amorphous SiO2/HfO2 with an oxide layer of 75% Mo and 25% Li was studied in ML-DFT (r2SCAN) (remark: a learned potential made the glass; this method failed a lab check; the HfO2 is largely crystalline), where its threshold shift equals -0.570 V.
amorphous SiO$_2$/HfO$_2$ with a mixed-oxide dipole layer (75% Gd, 25% Ag) was studied in ML-DFT (r2SCAN) (remark: a learned potential made the glass; this method failed a lab check; the HfO2 is largely crystalline), where its threshold shift equals -0.717 V.
amorphous SiO2/HfO2 with an oxide layer of 50% Be and 50% Ho, at 10.9×10¹⁴ cations/cm² was studied in ML-DFT (r2SCAN) (remark: a learned potential made the glass; this method failed a lab check; the HfO2 is largely crystalline), where its threshold shift equals -0.183 V.
amorphous SiO2/HfO2 with an oxide layer of 75% Pa and 25% Y was studied in ML-DFT (r2SCAN) (remark: a learned potential made the glass; this method failed a lab check; the HfO2 is largely crystalline), where its threshold shift equals -0.178 V.
Within ML-DFT (r2SCAN), amorphous SiO$_2$/HfO$_2$ with a mixed-oxide dipole layer (75% Li, 25% V) (remark: a learned potential made the glass; this method failed a lab check; the HfO2 is largely crystalline) is found to have a threshold shift of -0.825 V.
amorphous SiO$_2$/HfO$_2$ with a mixed-oxide dipole layer (75% Ti, 25% Zr) was studied in ML-DFT (r2SCAN) (remark: a learned potential made the glass; this method failed a lab check; the HfO2 is largely crystalline), where its threshold shift equals -0.066 V.
Within ML-DFT (r2SCAN), amorphous SiO$_2$/HfO$_2$ with a mixed-oxide dipole layer (75% Ti, 25% Tc) (remark: a learned potential made the glass; this method failed a lab check; the HfO2 is largely crystalline) is found to have a threshold shift of -0.243 V.
Within ML-DFT (r2SCAN), amorphous SiO$_2$/HfO$_2$ with a mixed-oxide dipole layer (75% Nb, 25% Ac) (remark: a learned potential made the glass; this method failed a lab check; the HfO2 is largely crystalline) is found to have a threshold shift of -0.288 V.